# Machine-learning estimates for known or invented materials

- SnAg3Sb4AsS10 [Pmm2, no. 25]: ML-r²SCAN+rVV10 effective mass of holes 0.69 m_0
- CaTi0.75Hf0.25O3/strontium titanate, coherently strained to (001)-oriented YAl0.25Lu0.75O3: an ML model of a dielectric-dependent hybrid+SOC (remark: this method failed a lab check) valence band lineup (CaHf0.25Ti0.75O3 measured from SrTiO3) -0.35 eV
- SrRu2Ge [P3, no. 143]: ML-DFT-r2SCAN ΔH_f -0.30 eV per atom
- InB4Sb5 [Imm2, no. 44]: ML-evGW0 estimated band-gap energy 0.89 eV
- indium phosphide (110)/cubic zinc sulfide (111)A interface: ML-r²SCAN+rVV10 with HSE06 band edges valence band lineup (InP measured from ZnS) 0.93 eV
- Ti solute in Ru at 750 K: ML-DFT-r2SCAN segregation free energy at grain boundaries (ΔF_seg) -0.28 eV
- Ag2TeO3 in bilayer form: ML-r²SCAN+rVV10 (remark: this method failed a lab check) W_sep 0.512 J m⁻²
- Sn4Pd4Th3 [I-42m, no. 121]: ML-DFT-HSE06 estimated band-gap energy 0.24 eV
- BeBaPH [P3m1, no. 156], (01-13) face: ML-DFT-r2SCAN ionization potential 3.83 eV
- ErGa3 on silicon(100), with Ca segregation: ML-DFT-r2SCAN energy per unit interface area 0.48 J m⁻²
- Ta3Br8 in bilayer form: ML-r²SCAN+rVV10 (remark: this method failed a lab check) W_sep 0.238 J m⁻²
- In5CuRh6 [Cmmm, no. 65], (010) face: ML-DFT-r2SCAN energy of adsorption of OOH (r²SCAN meta-GGA) 3.55 eV
- RbPaI6 [R-3]: ML-DFT-HSE06 estimated band-gap energy 2.47 eV
- tetragonal inverse spinel magnesium orthostannate: ML-r²SCAN+rVV10 G 74 GPa
- BeMgTe2 [Pna21, no. 33]: ML-r²SCAN+rVV10 G 22.5 GPa
- In0.5Al0.125Ga0.375As0.125Sb0.875/In0.875Al0.125As0.125Sb0.875, coherently strained to (001)-oriented In0.5Al0.125Ga0.375As0.125Sb0.875: ML-HSE06+SOC (remark: this method failed a lab check) conduction band lineup (In0.875Al0.125As0.125Sb0.875 measured from In0.5Al0.125Ga0.375As0.125Sb0.875) 0.00 eV